# A fitted model's guesses for materials that may not exist

At the ML-HSE06 with spin–orbit coupling level, a ZnSe/Hg0.375Zn0.125Mg0.5S heterostructure, pseudomorphic on MgS0.75Te0.25(001) (remark: this method failed a lab check) shows a conduction band step from ZnSe to Hg0.375Zn0.125Mg0.5S of -0.5 eV.